Calculated results with some random noise added

zircon, ZrSiO4, interstitial Sb atoms with charge +3 by approximate HSE06 → long-range migration barrier (along [0 0 1]) 2.1 eV
β-Ga2O3, Ca on Ga's site next to interstitial H by approximate HSE06 → Fermi-level-dependent binding energy at the conduction band's bottom 0.87 eV
rock-salt MgO, N_O-V_O complex by approximate HSE06 (remark: N_O–v_O(+5) may not be converged) → binding energy (positive if they attract) (N_O(+3) + v_O(+2) → N_O–v_O(+5)) -1.11 eV
zinc-blende GaAs, complex of Mg on the Ga site and an extra, interstitial Li atom by approximate HSE06 → binding energy (positive if they attract) (Mg_Ga(-1) + Li_i(+1) → Mg_Ga–Li_i(0)) -0.01 eV
cubic diamond (C), substitutional Ge on the C sublattice paired with an O atom occupying a C site by approximate HSE06 → binding energy for E_F pinned at mid-gap 2 eV
β-Si3N4, complex of C replacing a Si atom and a missing Si atom by approximate HSE06 (remark: the host may rearrange around C_Si–v_Si(-2); C_Si–v_Si(-4) may not be converged; C_Si–v_Si can rearrange into a lower defect) → transition level above valence band (-2/-4) 3.22 eV
TiC (Fm-3m), Au on Ti moving with a neighbouring V_Ti, rock-salt by approximate r2SCAN (remark: The search reached its limit of time before it had tried every likely hop, so a lower path is likelier than usual; The C atoms round a vacancy of Ti can bond to each other in many ways, of which a search meets only some) → migration barrier (in all three dimensions) 6.61 eV
monoclinic ZrO2, O interstitial paired with Hf at a site normally held by Zr at nearest-neighbour distance by approximate HSE06 → 0/-2 charge-state transition energy above the VBM 2.19 eV
CaF2 (Fm-3m), V_F vacancy paired with a H atom at an interstitial site by approximate HSE06 → binding energy with the Fermi level at the host's own trapped hole's level -0.29 eV
bixbyite Y2O3, interstitial H atom as a nearest neighbour of one Ge atom in place of a host Y atom by approximate HSE06 → CBM-referenced depth of ε(0/-2) 1.67 eV
2H-AlN, nearest-neighbor pair of titanium on the aluminum site and a S_N substitution by approximate HSE06 → fixed-charge binding energy for S_N(+1) + Ti_Al(-1) → S_N–Ti_Al(0) 1.25 eV
CuAu-type InGaAs2, substitutional S on the As sublattice next to substitutional Te on the As sublattice, an ordered alloy by approximate HSE06 → binding energy when E_F lies at the conduction band's bottom -0.02 eV
alpha-Al2O3 (R-3c), F atom occupying an O site next to F on the O site by approximate HSE06 → binding energy for F_O(-1) + F_O(+1) → F_O–F_O(0) 1.63 eV
LaAlO3 (R-3c), diffusing Cl interstitials [-1], rhombohedral by approximate HSE06 (remark: The lowest form's or the saddle's largest moves, in the smaller cell and then in HSE06, add up to over 0.8 Å, so HSE06's value is less sure) → energy barrier for diffusion (excluding formation) (in all three dimensions) 1.19 eV
ZnO (P63mc), nitrogen migration by the interstitial mechanism, wurtzite, charge +1, unpaired electrons: 2 by approximate r2SCAN → kinetic barrier to long-range diffusion (in all three dimensions) 2.92 eV
diamond cubic Si (Fd-3m), Sb on the Si sublattice as a nearest neighbour of the Si interstitial by approximate HSE06 → binding energy of the 0 complex 0.14 eV
polar orthorhombic HfO2, complex of N on the O sublattice and F occupying one O site at nearest-neighbour separation by approximate HSE06 (remark: F_O–N_O(+5) may not be converged) → +5/+4 ionization level above the VBM 1.13 eV
zinc-blende GaP (F-43m), N on P's site next to Si on Ga's site by approximate HSE06 → energy lowering upon pairing, N_P(0) + Si_Ga(+1) + e⁻ → N_P–Si_Ga(0) 0.37 eV
wurtzite GaN (P63mc), Zn on Ga's site next to a vacancy of Ga by approximate HSE06 (remark: Zn_Ga–v_Ga can rearrange into a lower defect) → energy released by the reaction Zn_Ga(-1) + v_Ga(-2) → Zn_Ga–v_Ga(-3) -0.49 eV
cubic BN, complex of magnesium replacing a boron atom and sulfur substituting for nitrogen by approximate HSE06 → binding energy (Fermi level at the valence band's top) -0.42 eV
rutile SnO2, complex of antimony on the tin site and the oxygen vacancy by approximate HSE06 → complex binding energy with E_F at mid-gap -0.95 eV
LiTaO3, Ca interstitial in the +2 charge state, rhombohedral by approximate r2SCAN (remark: In r2SCAN the search met a form with two or more host atoms on other elements' sites, 3.2 eV under the path's top) → diffusion barrier (in all three dimensions) 4.53 eV
hexagonal lanthanum(III) oxide, vanadium hopping between interstitial positions, q = +5 by approximate r2SCAN meta-GGA (remark: The lowest form's or the saddle's largest moves, in the smaller cell and then in HSE06, add up to over 0.8 Å, so HSE06's value is less sure) → migration barrier (within the (0 0 1) plane) 1.45 eV
ZnSe (F-43m), Si migration by the interstitial mechanism, zinc-blende, charge +2 by approximate r2SCAN → rate-limiting migration barrier (in all three dimensions) 0.71 eV
WS2, interstitial Ag atoms [+1], bulk 2H by approximate r2SCAN → diffusion barrier (within the (0 0 1) plane) 0.28 eV
bulk 2H-MoS2, interstitially diffusing F with charge -1 by approximate r2SCAN (remark: r2SCAN's barrier changed by -0.11 eV from the smaller supercell to the larger, so it may not be converged in the cell's size) → migration barrier (within the (0 0 1) plane) 1.07 eV
crystalline InGaZnO4, with Ga and Zn ordered in rows, Ga vacancy next to interstitial H by approximate HSE06 (remark: the host may rearrange around v_Ga–H_i(+1); the host may rearrange around v_Ga(0); v_Ga can rearrange into a lower defect) → energy released by the reaction v_Ga(0) + H_i(+1) → v_Ga–H_i(+1) 2.08 eV
α-quartz SiO2, Mg substituting for Si paired with a missing O atom by approximate HSE06 (remark: the host may rearrange around Mg_Si–v_O(+2); a lower state of Mg_Si–v_O(+2) may be missing; Mg_Si–v_O(+2) may not be converged) → transition level below conduction band (+2/+1) 7.51 eV
zinc-blende AlAs, In_Al–V_Al pair carrying total charge -3 by approximate r2SCAN → migration barrier (in all three dimensions) 1.8 eV
HfZrO4 (Pc), single Y atom replacing Zr adjacent to W on the Hf sublattice, an ordered alloy by approximate HSE06 (remark: some electrons of W_Hf–Y_Zr(-7) may be the host's own; W_Hf–Y_Zr(-7) may not be converged; some electrons of W_Hf(-6) may be the host's own; W_Hf(-6) may not be converged; the host may rearrange around W_Hf(-6)) → complex binding energy with E_F at the conduction band's bottom -0.07 eV
CdTe, -1 state of interstitially diffusing As, zinc-blende by approximate r2SCAN → energy barrier for diffusion (excluding formation) (in all three dimensions) 0.09 eV
SiC (P63mc), W migration by the interstitial mechanism, 4H, charge 0 by approximate HSE06 → long-range migration barrier (within the (0 0 1) plane) 3.41 eV